Surrogate-model predictions

Within ML-predicted HSE06, Ti at an In site beside Nb on the Zn site in InGaZnO4 (space group P2/m) (an ordered alloy) is found to have a binding energy (positive if they attract) (Nb_Zn(+2) + Ti_In(+1) → Nb_Zn–Ti_In(+3)) of -0.44 eV. Interstitial Fe beside a S atom occupying a Si site in silicon was studied in ML-estimated HSE06, where its binding energy with pair and constituents neutral equals 0.96 eV. Within estimated HSE06, Mo occupying one Ga site and the Ti-on-Ga substitution on neighbouring sites in β-Ga2O3 (space group C2/m) is found to have a complex binding energy, Mo_Ga(0) + Ti_Ga(0) → Mo_Ga–Ti_Ga(0) of 0.05 eV. The As_Zn-C_S pair in zinc-blende ZnS (space group F-43m) was studied in ML-HSE06, where its fixed-charge binding energy for As_Zn(0) + C_S(-2) → As_Zn–C_S(-2) equals 0.74 eV.